These calculated values have been blurred a little, so none is exact.

The entry for In0.3125Al0.6875N/GaN on In0.3125Al0.6875N(10−10) (remark: this method failed a lab check: barrier for holes) records the approximate HSE06+SOC VBO (first layer relative to the second layer) as about -0.14 eV.
Applied to diffusion of interstitial Be in AlN (aluminum nitride) (2+ charge state) (remark: The lowest form's or the saddle's largest moves, in the smaller cell and then in HSE06, add up to over 0.8 Å, so HSE06's value is less sure), approximate r2SCAN gives the Em (3D, upper bound) as 1.56 eV.
With approximate HSE06, the pair binding energy (neutral defects, > 0 is attractive) for Al on Ge's site next to interstitial H in rutile GeO2 (P42/mnm) is 4.22 eV.
The approximate r2SCAN functional places the transition level (+2/0) above Ev for the (Sn_{In}–H_{i}) defect complex in CuAu-I ordered In0.5Ga0.5As (#115, an ordered alloy) at -0.2 eV.
Question: For substitutional Al on Ge or Si sites at the Si0.5Ge0.5/Ge(001) interface (1.55×10¹⁴ per cm²) (remark: the alloy is an ordered stand-in), what is the impurity segregation energy (interface minus bulk Si0.5Ge0.5) in approximate HSE06? Answer: about -0.22 eV.
According to approximate r2SCAN, the ΔEm for 3D migration for Nb migration by the vacancy mechanism in Ni (Fm-3m, fcc, on Ni's site, paired with a vacancy of Ni) equals about 0.92 eV.
Note that the approximate r2SCAN double donor level (+2/+1) above Ev for C on O's site next to Ca on Zr's site in monoclinic ZrO2 (P21/c) (remark: the host may rearrange around C_O–Ca_Zr(+2); the host may rearrange around C_O–Ca_Zr(+1)) is 2.69 eV.
Approximate r2SCAN Em (3D, upper bound) for diffusion of interstitial Ni in wurtzite beryllium oxide (neutral charge state): about 1.46 eV.
Result for diffusion of interstitial Mg in ordered zinc blende Si0.5Ge0.5 (2+ charge state), approximate HSE06 level, ΔEm for 3D migration: 1.14 eV.
The entry for Pd migration by the interstitial mechanism in GaN (P63mc, wurtzite, charge 0) records the approximate r2SCAN Em (3D, upper bound) as 1.5 eV.
The predicted metastable transition level (−3/−4) below Ec for the (Si_{Hf}–Sr_{Hf}) defect complex in monoclinic hafnia (remark: some electrons of Si_Hf–Sr_Hf(-4) may be the host's own), using approximate HSE06, is about -0.43 eV.
For the pair binding energy (Si_{Hf}[−2] + Ta_{Hf}[0] → (Si_{Hf}–Ta_{Hf})[−2], > 0 is attractive) of the (Si_{Hf}–Ta_{Hf}) defect complex in monoclinic hafnia (#14) (remark: some electrons of Si_Hf–Ta_Hf(-2) may be the host's own; some electrons of Si_Hf(-2) may be the host's own), approximate PBE0 yields -0.33 eV.
Property: pair binding energy (Al_{Hf}[0] + N_{O}[+3] → (Al_{Hf}–N_{O})[+3], > 0 is attractive); system: the (Al_{Hf}–N_{O}) defect complex in ferroelectric orthorhombic hafnia; approximate HSE06 value: 2.67 eV.
Applied to the (Y_{La}–O_{i}) defect complex in hexagonal lanthana, approximate PBE0 gives the pair binding energy (Y_{La}[0] + O_{i}[−2] → (Y_{La}–O_{i})[−2], > 0 is attractive) as 0.4 eV.
The Em (3D, upper bound) obtained with approximate r2SCAN for Cr migration by the interstitial mechanism in Al2O3 (R-3c, corundum, charge +3, unpaired electrons: 3) (remark: 1 of the search's elastic bands or relaxations gave no result, which could hide a lower path) is about 3.63 eV.
The approximate HSE06 data give the double donor level (+2/+1) below Ec for Mg on Zn's site next to Sn on Zn's site in wurtzite ZnO (P63mc) as about 0.40 eV.
Within approximate r2SCAN+rVV10 with HSE06 band edges, the CBO (top layer relative to the bottom layer) for the PtSeTe/SnS2 vdW heterojunction (remark: unreliable, as it has next to no gap) comes to about 0.87 eV.
